Y2MnBBi (Cmcm) by ML-DFT-PBEsol -> ρ(300 K) 99 μΩ-cm
Mn3Nb3S8 (R-3m) by ML-hybrid DFT (HSE06) -> estimated bandgap energy 0.00 eV